Rough figures, taken from calculations and perturbed at random

{"compound": "polar orthorhombic hafnium(IV) oxide", "space_group": "Pca21, no. 29", "system": "nitrogen dopant on an oxygen site adjacent to a lanthanum dopant on a hafnium site", "method": "approximate HSE06", "binding energy of the complex for (La_Hf–N_O)•• formed from La_Hf′ + N_O••• (positive means attraction) [eV]": 0.82}
{"compound": "wurtzite AlN", "space_group": "P63mc", "system": "B on Al's site next to interstitial N", "method": "approximate HSE06", "remark": "the host may rearrange around B_Al–N_i(-3); B_Al–N_i(-3) may not be converged", "binding energy of the complex for Fermi level at the conduction band minimum (positive means attraction) [eV]": 1.26}